Estimated by a model fitted to DFT

Q: What does surrogate HSE06 hybrid DFT give for a bromine–zirconium defect pair (Br_O–Zr_Al) in α-Al2O3 [R-3c, No. 167] (remark: shallow levels aren't counted)?
A: The transition level below conduction band (+2/+1) is 2.65 eV.

Task: estimate the ML-HSE06 hybrid DFT result for a calcium–tungsten defect pair (Ca_Mo–W_Mo) in 2H-MoS2 (remark: shallow levels aren't counted).
Answer: transition level below conduction band (0/-1) 1.21 eV

Q: What does ML-HSE06 hybrid DFT give for an aluminum–strontium defect pair (Al_Hf–Sr_Hf) in monoclinic HfO2 [P21/c, No. 14] (remark: shallow levels aren't counted)?
A: The transition level below conduction band (-1/-3) is 3.71 eV.

Q: What does surrogate HSE06 hybrid DFT give for As on Sc's site next to a vacancy of O in cubic Sc2O3 [Ia-3] (remark: shallow levels aren't counted)?
A: The transition level below conduction band (0/-1) is 1.41 eV.

Task: estimate the ML-HSE06 hybrid DFT result for a lithium–hydrogen defect pair (Li_B–H_i) in zinc-blende BN (remark: shallow levels aren't counted).
Answer: transition level below conduction band (+1/0) 5.59 eV

Task: estimate the ML-HSE06 hybrid DFT result for an arsenic–nitrogen defect pair (As_O–N_O) in hexagonal La2O3 [P-3m1, No. 164] (remark: shallow levels aren't counted).
Answer: transition level below conduction band (+8/+6) 4.44 eV

Q: What does surrogate HSE06 hybrid DFT give for a sulfur–strontium defect pair (S_O–Sr_Si) in sinoite (Si2N2O) (remark: shallow levels aren't counted)?
A: The transition level below conduction band (+1/0) is 4.93 eV.

Q: What does estimated HSE06 hybrid DFT give for a sulfur–fluorine defect pair (S_O–F_i) in O1 Zn1 (remark: shallow levels aren't counted)?
A: The transition level below conduction band (+3/+1) is 2.18 eV.

Task: estimate the surrogate HSE06 hybrid DFT result for a silver–indium defect pair (Ag_Zn–In_O) in Ga1 In1 O4 Zn1 [P2/m, No. 10] (modeled as an ordered alloy) (remark: shallow levels aren't counted).
Answer: transition level below conduction band (+2/0) 0.71 eV

Q: What does surrogate HSE06 hybrid DFT give for a fluorine–sulfur defect pair (F_O–S_O) in alpha-quartz SiO2 (remark: shallow levels aren't counted)?
A: The transition level below conduction band (+2/+1) is 7.29 eV.

Task: estimate the surrogate HSE06 hybrid DFT result for O on P's site next to P on Ga's site in zinc-blende GaP [F-43m] (remark: shallow levels aren't counted).
Answer: transition level below conduction band (0/-1) 0.54 eV

Task: estimate the ML-estimated HSE06 hybrid DFT result for Nb on Mg's site next to Re on Mg's site in MgO [Fm-3m] (remark: shallow levels aren't counted).
Answer: transition level below conduction band (+6/+5) 5.31 eV

Task: estimate the surrogate HSE06 hybrid DFT result for a silver–carbon defect pair (Ag_Zr–C_Hf) in Hf1 O4 Zr1 [Pc, No. 7] (modeled as an ordered alloy) (remark: shallow levels aren't counted).
Answer: transition level below conduction band (-1/-2) 3.81 eV

Q: What does estimated HSE06 hybrid DFT give for interstitial Cl next to interstitial Li in diamond cubic Si [Fd-3m] (remark: shallow levels aren't counted)?
A: The transition level below conduction band (+1/0) is 0.32 eV.

Q: What does ML-estimated HSE06 hybrid DFT give for B on Zn's site next to Mg on Zn's site in ZnTe [F-43m] (remark: shallow levels aren't counted)?
A: The transition level below conduction band (+1/-1) is 0.18 eV.

Q: What does surrogate HSE06 hybrid DFT give for an arsenic–chlorine defect pair (As_N–Cl_i) in Al1 N1 (remark: shallow levels aren't counted)?
A: The transition level below conduction band (+3/+2) is 5.23 eV.

Task: estimate the ML-estimated HSE06 hybrid DFT result for a germanium–tantalum defect pair (Ge_O–Ta_Ge) in rutile GeO2 (remark: shallow levels aren't counted).
Answer: transition level below conduction band (+5/+3) 2.54 eV

Q: What does surrogate HSE06 hybrid DFT give for a carbon–niobium defect pair (C_Zr–Nb_Zr) in monoclinic ZrO2 (remark: shallow levels aren't counted)?
A: The transition level below conduction band (-2/-3) is 0.71 eV.

Task: estimate the ML-HSE06 hybrid DFT result for O on N's site next to interstitial K in beta-Si3N4 [P63/m] (remark: shallow levels aren't counted).
Answer: transition level below conduction band (+2/0) 2.87 eV

Task: estimate the ML-predicted HSE06 hybrid DFT result for a hafnium–gallium defect pair (Hf_Ga–Ga_i) in Ga1 N1 (remark: shallow levels aren't counted).
Answer: transition level below conduction band (+4/+2) 1.68 eV

Task: estimate the surrogate HSE06 hybrid DFT result for Sr on Si's site next to interstitial N in HfSiO4 [I41/amd] (remark: shallow levels aren't counted).
Answer: transition level below conduction band (+1/0) 5.37 eV